Estimates, from a fitted model

Columns: ML-estimated bulk modulus B [GPa]; ML-estimated Debye temperature [K]; ML-estimated volume per atom [Å³ per atom]; ML-estimated enthalpy of formation ΔH_f [eV/atom]; ML-estimated thermal conductivity k [W/mK]
CaP2O4, 46.5, 402, 14.00, -2.56, 3.79
SmCoGe3, 100, 334, 17.80, -0.57, 18.3
Gd3Ti2AsO11, 163, 458, 12.30, -3.28, 1.98
Cd0.47Zn0.53O, 129, 338, 13.09, -1.54, 10.9
Si3Sn4I7, 19.2, 137, 35.6, -0.34, 0.61
NaAs3, 18.7, 194, 26.3, -0.19, 1.69
Mo9C26 (P2/c), 284, 839, 9.12, 0.02, 67
Yb2Pd7Rh12, 201, 334, 15.01, -0.22, 42.2
Mo3In6.62Se0.38, 97, 250, 20.9, -0.05, 3.16
CdGeMgN, 80, 310, 16.01, -0.27, 13.7
K4CeZnCl9, 20.3, 207, 29.3, -2.25, 0.73
Ca(RuSb3)4, 100, 269, 23.4, -0.32, 2.21
EuSn3Rh, 68, 197, 24.0, -0.67, 12.4
MnIn2O3.2S0.8 (Fd-3m), 131, 363, 14.52, -1.78, 5.3
LiGd2, 27.6, 178, 30.3, -0.02, 7.4
GdY3Si4Pt10, 173, 262, 17.30, -1.12, 8.2
KDyCd2Se4, 34.4, 183, 28.1, -1.31, 1.25
Zn0.97Mn0.03Se, 64, 270, 22.8, -0.85, 9.0
PrSn2, 57, 221, 27.4, -0.73, 12.8
BaNiSi2O6, 82, 441, 13.02, -2.86, 2.77
Nd2Zr0.08Hf1.92O7, 172, 458, 13.75, -3.85, 1.82
Eu0.97Sr0.03H2, 39.2, 302, 14.29, -0.69, 3.32
Fe5Al3 (P63/mmc), 128, 461, 12.51, -0.24, 16.1
Ti5In2Si, 115, 376, 17.72, -0.43, 3.92
Cs4TiMg2Bi8O18, 47.8, 234, 18.12, -1.76, 0.75
CeMg2, 37.7, 244, 28.0, -0.12, 12.1
Cs24Si136, 77, 409, 21.4, -0.08, 10.6
Gd2W2O7, 164, 408, 12.65, -2.87, 4.16
TbTeBr, 25.5, 161, 33.8, -1.82, 1.45
Ni4Sb2.2Sn9.8, 85, 245, 21.6, -0.21, 34.2
GeCr2O4 (Fddd), 131, 503, 11.16, -2.05, 3.60
Co0.93Mn0.07Se, 61, 253, 17.05, -0.35, 4.50